Estimates for ideal, clean interfaces

estimated r²SCAN+rVV10 gives cubic ZrOS(110) on top of tetragonal Si3Ge(112) [diamond structure (110)] a work of separation (WoS) of 1.59 J m⁻².
estimated r²SCAN+rVV10 gives P-6m2 MoC(10-10) on I4/mmm KrF2(101) (remark: this method failed a lab check: work of separation) a work of separation (WoS) of 2.26 J m⁻².